Machine-learning estimates, not calculations

* wurtzite BeO, Fe(i) with charge +2: ML-estimated HSE06 migration barrier 1.33 eV
* monoclinic HfO2, single N interstitial as a nearest neighbour of a single Lu atom replacing Hf: ML-predicted HSE06 binding energy with the Fermi level at mid-gap -0.04 eV
* beta-Ga2O3, nearest-neighbour configuration of Na substituting for Ga and the Y_Ga substitutional defect: ML-HSE06 binding energy (positive if they attract) (Na_Ga(-1) + Y_Ga(0) → Na_Ga–Y_Ga(-1)) 0.15 eV
* β-Si3N4, +1 state of interstitially diffusing Hf: surrogate HSE06 migration enthalpy 0.99 eV